Surrogate-model predictions for known or invented materials (not calculations):

We ran ML-r2SCANh on wurtz-stannite CdLi2GeS4 and found that its static εr is 7.
We ran ML-r2SCAN and r2SCAN+rVV10 on monoclinic barium scandium selenide (BaSc4Se7) (space group Pc) and found that its static εr is 23.
We ran ML-PBEsol+U on monoclinic Am2Sr4NO7 (space group P21/c) and found that its static εr is 22.
We ran ML-r2SCAN, with HSE06's ε∞ on B3O3N (space group P63/mmc) and found that its static εr is 4.3.
We ran ML-r2SCAN+U, with HSE06's ε∞ on monoclinic potassium nickel oxide (K10Ni4O9) (space group C2/c) and found that its static εr is 8.
We ran ML-r2SCAN and r2SCAN+rVV10 on monoclinic AlSr2SiP (space group P21/m) and found that its static εr is 20.
When tetragonal lithium mercury oxide (Li3HgO3) (space group P42/mnm) is calculated with ML-r2SCAN, the static εr is 9.
We ran ML-HSE06 on triclinic Ca2Sb2O7 (calcium pyroantimonate) (space group P-1) and found that its static εr is 13.
When orthorhombic strontium gallium selenide (Sr2Ga2Se5) (space group Pna21) is calculated with ML-r2SCAN+rVV10, the static εr is 12.
When rhombohedral Ta7Co7Si3NiMoO21 (space group R-3) is calculated with ML-r2SCANh, the static εr is 16.
When Ag2MgGeTe4 (space group I-4) is calculated with ML-r2SCAN and r2SCAN+rVV10, the static εr is 12.
We ran ML-r2SCAN+U, with HSE06's ε∞ on monoclinic Bi2Fe6ScLa3O18 (space group P21) and found that its static εr is 38.
We ran ML-r2SCAN+U, with HSE06's ε∞ on triclinic strontium copper oxide (Sr16Cu8O23) (space group P-1) and found that its static εr is 14.
We ran ML-r2SCAN+U and HSE06 on rhombohedral CaSO3 (calcium sulfite) (space group R-3) and found that its static εr is 7.
When monoclinic SnMnCu2SeS3 (space group Cm) is calculated with ML-r2SCAN, the static εr is 12.
We ran ML-r2SCAN and HSE06 on monoclinic Ga2TeS2 (space group Cc) and found that its static εr is 10.
We ran ML-r2SCAN and HSE06 on orthorhombic RaMn2S8 (space group Fddd) and found that its static εr is 12.
We ran ML-r2SCAN+rVV10 on hexagonal FeDyCaNa12O10 (space group P63cm) and found that its static εr is 8.
When monoclinic strontium vanadium oxide (SrV4O10) (space group Cm) is calculated with ML-r2SCAN+U and HSE06, the static εr is 21.
When Ba2HfO4 (space group I4/mmm) is calculated with ML-r2SCAN0, the static εr is 26.
We ran ML-r2SCAN on tetragonal MgSrPF (space group P4/nmm) and found that its static εr is 13.
We ran ML-HSEsol on trigonal lithium thorium silver arsenide (LiThAgAs2) (space group P3m1) and found that its static εr is 22.
We ran ML-r2SCAN+U and HSE06 on orthorhombic lanthanum palladium oxide (La4PdO8) (space group Cmmm) and found that its static εr is 20.
When Ca2TaWO6 (space group P21/m) is calculated with ML-r2SCAN+U, with HSE06's ε∞, the static εr is 23.